| Compound | Space group | Theory | Elastic shear modulus [GPa] |
|---|---|---|---|
| Zr4ScC4 | I4/m | ML-DFT-PBEsol | 126 |
| GaFeCl | Pmma, orthorhombic | ML-DFT-r2SCAN | 18.9 |
| Sn<sub>5</sub>Zr<sub>4</sub>RbTe<sub>3</sub>Se<sub>5</sub> | I4/mmm, tetragonal | ML-r2SCAN+rVV10 | 31.0 |
| Cr2GaB | R-3m | ML-DFT-r2SCAN | 97 |
| TlTbLi<sub>2</sub>Na<sub>2</sub>F<sub>10</sub> | P23, cubic | ML-DFT-r2SCAN | 22.8 |
| Ni5Cu2Sb | I4/mmm | ML-r2SCAN+rVV10 | 77 |
| Pd<sub>9</sub>ScZrY<sub>3</sub> | P2/m, monoclinic | ML-DFT-r2SCAN | 40.5 |
| Ti<sub>2</sub>LaSrO<sub>6</sub> | P4/mmm, tetragonal | ML-r2SCAN+U | 107 |
| V<sub>8</sub>Tl<sub>6</sub>AlTi<sub>4</sub>Mg<sub>3</sub>K<sub>2</sub> | P3, trigonal | ML-DFT-r2SCAN | 19.9 |
| FeScGdO<sub>3</sub> | Pm, monoclinic | ML-DFT-r2SCAN | 62 |
| Sc15PdGe32 | Cm | ML-DFT-r2SCAN | 53 |
| GePd | P4/mmm, tetragonal | ML-r2SCAN+rVV10 | 31.3 |
| DyNbTe<sub>4</sub> | Pmn2<sub>1</sub>, orthorhombic | ML-r2SCAN+rVV10 | 16.1 |
| Mo<sub>2</sub>Ti<sub>2</sub>C<sub>3</sub> | C2/m, monoclinic | ML-DFT-PBEsol | 149 |
| AuPtFe<sub>2</sub>Zr<sub>4</sub>La<sub>4</sub> | I4/mmm, tetragonal | ML-DFT-r2SCAN | 26.5 |
| CaFe<sub>7</sub>Sb<sub>12</sub>Pt<sub>4</sub> | F-43m, cubic | ML-DFT-r2SCAN | 35.4 |
| Sc2RuAg | P4/mmm | ML-DFT-r2SCAN | 45.3 |
| GaIr<sub>5</sub>Mg<sub>2</sub>B<sub>2</sub> | P4/mbm, tetragonal | ML-DFT-r2SCAN | 115 |
| RhGa<sub>2</sub>CuS<sub>5</sub> | Cmc2<sub>1</sub>, orthorhombic | ML-r2SCAN+rVV10 | 32.4 |
| KPF<sub>6</sub> | R-3, rhombohedral | ML-DFT-r2SCAN | 10.5 |
| HoAgS<sub>2</sub> | C2/m, monoclinic | ML-r2SCAN+D4 | 20.2 |
| Li<sub>4</sub>Si<sub>2</sub>Pd<sub>3</sub>Au<sub>2</sub> | P-43m, cubic | ML-DFT-r2SCAN | 30.7 |
| Cr<sub>2</sub>VNb<sub>3</sub>TaP | I4/mmm, tetragonal | ML-DFT-r2SCAN | 95 |
| GdNiSb5O10 | P21/c | ML-r2SCAN+U | 23.9 |